According to ML-r2SCAN, Ni3Ru on amorphous ZrO2 (remark: a learned potential made the glass) has a work of separation with slabs frozen at the interface geometry of 1.98 J m-2. At the ML-r2SCAN level, a largely disordered LuZr electrode on ZrO$_2$ (remark: a learned potential made the glass) shows a work of separation with slabs frozen at the interface geometry of 5.03 J m-2.